interface between amorphous Ta₀.₇B₀.₃O₂.₂ and 4H-SiC by ML-r2SCAN with hybrid band edges (remark: a learned potential made the glass; this method failed a lab check) => electron barrier 0.50 eV
interface between amorphous Nd₀.₆Sc₀.₄O₁.₂₉N₀.₁₄ and Si by ML-r2SCAN with hybrid band edges (remark: a learned potential made the glass; this method failed a lab check; 4f levels left out) => electron barrier 1.51 eV
amorphous Hf0.8Al0.2O1.38N0.35 on monolayer MoS2 by ML-r2SCAN with hybrid band edges (remark: a learned potential made the glass; this method failed a lab check) => electron barrier 2.07 eV
interface between amorphous B₀.₇Ge₀.₃O₁.₆₅ and GaN by ML-r2SCAN with hybrid band edges (remark: a learned potential made the glass; this method failed a lab check) => electron barrier 3.12 eV